Q: What does ML-r2SCAN give for Pt₆Pd₃Ni₃Zn₄ (P4̄2m, tetragonal)?
A: The interband ε2 (1.5 eV) is 31.7.

Task: estimate the ML-r2SCAN result for TiNiZnAl (Pm-3m).
Answer: interband ε2 (1.5 eV) 21.2